Source of all values: a machine-learned model estimating the named method's output, not calculations or measurements. Some random noise has been added.

Q: What is the ML-predicted DFT-HSE06 complex binding energy for neutral pair from neutral constituents (energy released on pairing) for a Ga substitutional on Si paired with a F substitutional on C in 4H-SiC? A: 3.9 eV.
ML-predicted DFT-HSE06 predicts the binding energy E_b (neutral defects, energy cost of separating the pair) for a F_i-Au_Si pair in zinc-blende Si0.5Ge0.5 (modeled as an ordered alloy) to be 1.02 eV.
Going by ML-predicted DFT-HSE06, the neutral-interstitial binding energy for a single Zr interstitial added to the vacancy-dopant cluster Ga3V in diamond cubic Si (Fd-3m) should be about 1.7 eV.
Going by ML-predicted DFT-HSE06, the pair binding energy (neutral defects, positive if bound) for a Cuᵢ-Te_O pair in C-type Y₂O₃ should be 1.0 eV.
Modelling substitutional P on the Si site where a-Nb₂O₅ meets Si(001) (remark: an idealized interface; a learned potential made the glass) with ML-predicted DFT-r2SCAN, one finds that the interfacial dopant segregation energy is -0.72 eV.
We consider an interface holding S at a dose of 7.5e14 cm^-2 between Au(001) and OsO₂(110) (remark: not checked against measurements), for which the ML-predicted DFT-r2SCAN relaxed work of adhesion is 0.5 J m-2.
Note that the ML-predicted DFT-HSE06 binding energy of the complex (neutral pair from neutral constituents, > 0 is attractive) for the (Se_{Ge} + Na_{Si}) complex in zinc blende Si0.5Ge0.5 (F-43m, alloy with ordered site occupancy) is 2.9 eV.
